Formula, Space group, Theory, Shear modulus [GPa]
Bi2Te6Mo6Se3S, P-1, ML-r2SCAN+rVV10, 25.6